| Formula | Method | Remark | Total dielectric constant (electronic + ionic) |
|---|---|---|---|
| a-Zr50Se47Te3 | ML-r2SCAN | a learned potential made the glass | 19.9 |
| a-SiO2-Al2O3-SrO-Li2O (molar ratio 54:17.8:23.3:4.9) | ML-r2SCAN | a learned potential made the glass | 7.10 |